| formula | theory | n-type SBH [eV] |
|---|---|---|
| Au(111) deposited on ThO2(110) (fluorite structure) | ML-r2SCAN+rVV10 with HSE06 band edges | 4.31 |
| Y(0001) deposited on B2O3(01−11) (trigonal boria structure) | ML-r2SCAN+rVV10 with HSE06 band edges | 2.66 |